{"formula": "(105)-oriented AcGeS surface", "sg": "Imma, no. 74", "xc": "ML-r²SCAN", "surface energy [J/m²]": 0.5}
{"formula": "amorphous Hf0.7Mg0.3Se1.7 on monolayer WSe2", "xc": "ML-r²SCAN with hybrid band edges", "remark": "a learned potential made the glass; this method failed a lab check", "electron barrier [eV]": 0.8}